ML estimates for known or invented materials:

compound	space group	case	theory	remark	ΔM_tot per vacancy [Bohr magnetons]
Si2Co3Bi	No. 164	neutral cobalt vacancy (VCo)	ML-r2SCAN meta-GGA	-	-0.899
MnP2O6	P321	neutral O vacancy	ML-r2SCAN+U	-	-0.001
CoMnNp2O8	P-1	neutral O vacancy	ML-r2SCAN+U	-	2.171
Ca2NdPO6	No. 7	neutral oxygen vacancy (VO)	ML-HSE06 hybrid DFT	4f moments left out	-0.004
LaGa3(AsO3)4	R32	neutral O vacancy	ML-r2SCAN meta-GGA	-	-0.001
ZnNiIr5Pt	Pmm2	neutral Zn vacancy	ML-r2SCAN meta-GGA	-	0.005
NiHf(GaO3)2	No. 34	neutral oxygen vacancy (VO)	ML-r2SCAN+U	-	0.003
BiIn2S4	No. 74	neutral bismuth vacancy (VBi)	ML-r2SCAN+rVV10	-	-0.002
V3CO2	No. 70	neutral oxygen vacancy (Vac_O)	ML-r2SCAN meta-GGA	-	0.019
O2Se	No. 186	neutral oxygen vacancy (VO)	ML-r2SCAN+rVV10	-	-0.004
Ti3Re	No. 109	neutral rhenium vacancy (VRe)	ML-r2SCAN meta-GGA	-	0.054
Ba2AsN3	Cmc21	neutral Ba vacancy	ML-r2SCAN meta-GGA	-	0.888
ZnIn2O4	Fd-3m	neutral O vacancy	ML-r2SCAN+U	-	0.000
Sr11P4Se5	No. 5	neutral selenium vacancy (VSe)	ML-r2SCAN meta-GGA	-	0.003
TiZrPd2	No. 225	neutral palladium vacancy (VPd)	ML-r2SCAN meta-GGA	-	0.004
Na2SeO3	P21/c	neutral O vacancy	ML-r2SCAN meta-GGA	-	0.005